# Neural-network predictions (not calculations)

At the ML model of a learned potential level, Te69Se31 glass (at.%) shows a density of 5.45 g/cm^3.
According to ML-r²SCAN, monoclinic LaCeTiO5 [#11] has a valence-band hole effective mass of 36 m0.
According to ML-r²SCAN, K3Ga3Bi12Si8 [Pm-3n] has a predicted E_gap of 0.10 eV.
At the ML-DD-RSH-CAM level, an interstitial H atom in monoclinic Lu2WO6 [#13] (remark: further charges may be stable) shows a (0/+1) CTL above the VBM of 4.43 eV.
At the ML-r²SCAN level, the Ga2AsSb(110)–ZrVSi interface shows an interface energy E_int of 0.43 J/m2.
According to ML-r2SCAN+rVV10, the MgWO4(010)/La(001) interface (remark: this method failed a lab check) has a work of interfacial separation per unit area of 1.60 J/m2.
According to ML-r²SCAN, La0.76Hf0.17Zr0.07O1.178N0.295 glass (remark: a learned potential made the glass) has a static dielectric constant ε0 of 26.3.
According to ML-r2SCAN+rVV10, monoclinic V7Ge14As4S52 [#12] has a valence-band hole effective mass of 6.2 m0.
At the ML-r²SCAN level, orthorhombic Y3NbN4 [#65] shows a mean linear CTE at 300 K of 8.4 ×10⁻⁶ K⁻¹.
At the ML-r²SCAN level, an amorphous SiO2–HfO2 dielectric stack incorporating a layer of Pm–Nb–O with cation fractions of 75% Pm and 25% Nb (remark: a learned potential made the glass; this method failed a lab check; the HfO2 is largely crystalline) shows a ΔVth of -0.404 V.
At the ML-r²SCAN level, (Nb2O5)0.429(TiO2)0.571 glass (remark: a learned potential made the glass) shows a static dielectric constant ε0 of 27.2.
At the ML-r²SCAN level, monoclinic Ca2Cu2Si [#15] shows a plasma frequency ωp of 2.14 eV.